This document contains no calculations or measurements, only machine-learned estimates of what each named method would give. Some random noise has been added.

The dopant segregation energy for substitutional As on the Si site placed at the LaC2-on-Si(001) interface (remark: an idealized interface), according to ML-predicted r2SCAN, is -1.23 eV.
Modelling one C atom in place of a host Si atom placed at the Tl-on-Si(001) interface (remark: an idealized interface) with ML-predicted r2SCAN, one finds that the interface segregation energy (referenced to the dopant inside the semiconductor, negative if the best interface site attracts it) is -0.16 eV.
System: interstitial vanadium at the interface that Si(001) forms with amorphous Sc0.9Hf0.1O1.55 (remark: an idealized interface; a learned potential made the glass); functional: ML-predicted r2SCAN; interface segregation energy: -0.7 eV.
At the ML-predicted r2SCAN level, the dopant segregation energy for the Ni3B (relaxed from COD 8102955)/Si(110) heterointerface hosting a substitutional Sb atom (remark: an idealized interface) is -0.6 eV.
The ML-predicted r2SCAN prediction for the segregation energy (final minus initial energy as the dopant leaves the semiconductor interior for the best interface site) of one Al atom in place of a host Si atom located at the Si(111)/V3Pd boundary (remark: an idealized interface) is -1.5 eV.
Entry for an interstitial Zn atom placed at the W-on-Si(110) interface (remark: an idealized interface): ML-predicted r2SCAN segregation energy (energy change on moving the dopant from inside the semiconductor to its most stable interface site) = -2.0 eV.
ML-predicted r2SCAN puts the best-site segregation energy for an interstitial C atom at the interface that Si(111) forms with V3Sn (remark: an idealized interface) at -2.47 eV.
At the ML-predicted r2SCAN level, the bulk-to-interface transfer energy (dopant energy at the best interface site minus that in the semiconductor) for an interstitial Ni atom at the boundary between Si(110) and a film of Mg (remark: an idealized interface) is -0.6 eV.
For the Pd_i defect placed at the TaRh3 (relaxed from COD 1537859)-on-Ge(110) interface (remark: an idealized interface), we find the ML-predicted r2SCAN segregation energy to be about -1.58 eV.
We report the ML-predicted r2SCAN energy of segregation (dopant at the optimal interface site minus dopant in the semiconductor) for the Al/Si(111) heterointerface hosting an extra F atom between lattice sites (remark: an idealized interface) as -1.95 eV.
With exchange and correlation described by ML-predicted r2SCAN, the interface segregation energy for a single Hf interstitial at the boundary between Si(110) and a film of W (bcc) (remark: an idealized interface) is -2.6 eV.
